Estimated by a model fitted to DFT

Fddd TiSi2(111) on P42/mnm CoF2(100); ML-r2SCAN+rVV10 (remark: this method failed a lab check: work of separation); separation work 0.5 J m⁻²
hexagonal Ti5Si3(10-10)/tetragonal NbPd3(001); ML-r2SCAN+rVV10; separation work 4.5 J m⁻²
rock-salt NaI(100)/cubic CdTe(110); ML-r2SCAN+rVV10; separation work 0.2 J m⁻²
hexagonal ZrB2(10-11)/hexagonal NiSb(10-10); ML-r2SCAN+rVV10; separation work 1.6 J m⁻²
fcc Au(111)/tetragonal CuAl2(101); ML-r2SCAN+rVV10; separation work 2.7 J m⁻²
Fm-3m HfN(100) on P42/mmc PtS(001); ML-r2SCAN+rVV10 (remark: this method failed a lab check: work of separation); separation work 2.1 J m⁻²
cubic TaN(100)/cubic BaF2(110); ML-r2SCAN+rVV10 (remark: this method failed a lab check: work of separation); separation work 0.8 J m⁻²
tetragonal TiAl(110)/hexagonal MnAs(10-10); ML-r2SCAN+rVV10; separation work 2.2 J m⁻²